Approximate values: calculated results with some random noise added.

When a substitutional Ga impurity at the Ge site in rutile GeO2 is treated with approximate HSE06 hybrid DFT, the (0/1−) acceptor level below the conduction band is 3.3 eV.
If you need the (2+/1+) double donor level above the valence band for a substitutional Sr impurity at the Hf site next to H in an interstitial position in ferroelectric orthorhombic HfO2 (remark: the host may rearrange around Sr_Hf–H_i(+2); the host may rearrange around Sr_Hf–H_i(+1)), approximate r2SCAN meta-GGA gives about 0.22 eV.
Approximate dielectric-dependent hybrid with spin–orbit coupling puts the valence-band offset (SrTiO3 minus LaAl0.5In0.5O3) for the SrTiO3/LaIn0.5Al0.5O3 heterojunction (substrate: BiGa0.75Sc0.25O3(001)) at 0.19 eV.
In the approximate r2SCAN meta-GGA description of W in the Ag matrix (T = 450 K), the grain boundary segregation energy for the lowest-energy site is about -0.12 eV.
In this work, the pair binding energy for (V_{O}-V_{Zn})⁰ formed from V_{O}²⁺ + V_{Zn}²⁻ (> 0 is attractive) for an oxygen–zinc divacancy in zincite (ZnO) at the approximate r2SCAN meta-GGA level is 2.60 eV.
With approximate HSE06 hybrid DFT, the (3+/1+) transition level above the valence band for a substitutional C impurity at the O site next to a substitutional Ga impurity at the Si site in alpha-quartz SiO2 (remark: C_O–Ga_Si(+3) can rearrange into a lower defect; C_O–Ga_Si(+3) may not be converged; C_O–Ga_Si(+1) has rearranged away from the named sites; C_O–Ga_Si can rearrange into a lower defect; the host may rearrange around C_O–Ga_Si(+3)) is 1.3 eV.
Using approximate HSE06 hybrid DFT, we find that the (2+/1+) double donor level above the valence band for a substitutional Ge impurity at the Si site next to a substitutional O impurity at the C site in 4H-SiC is 1.8 eV.
Applied to a substitutional C impurity at the O site next to a substitutional Hf impurity at the Zr site in monoclinic ZrO2 (P21/c), approximate r2SCAN meta-GGA gives the energy of the lowest-lying structure found with net charge -2 and pair distance 4.63 Å, referenced to the closest pair as about 0.0 eV.
Using approximate HSE06 hybrid DFT, we find that the pair binding energy for neutral defects (> 0 is attractive) for a substitutional C impurity at the As site next to a substitutional Si impurity at the B site in cubic BAs (F-43m) is about 2.93 eV.
Going by approximate r2SCAN meta-GGA, the dopant energy at the interface relative to that in bulk Si0.5Ge0.5 for interstitial O at the Si0.5Ge0.5/Si(110) interface (0.6×10¹⁴ per cm²) (remark: the alloy is an ordered stand-in) should be 0.0 eV.
For interstitial P in the amorphous film of an a-Ti0.50(Si,Ge)0.50/Si0.5Ge0.5 contact (site 3, 3 Ti, 1 Ge and 3 Si neighbors, sample 10), the Φ_Bn shift at the approximate HSE06 with spin–orbit coupling level of theory is -0.16 eV.
With exchange and correlation described by approximate r2SCAN meta-GGA, the upper bound for the barrier height of long-range 3-D migration for Pd migration by the interstitial mechanism in YF3 (Pnma, orthorhombic, charge +2, unpaired electrons: 2) (remark: If the spin changes on the way, to 0 unpaired electrons, the barrier in HSE06 could be as low as 1.63 eV) is about 1.92 eV.
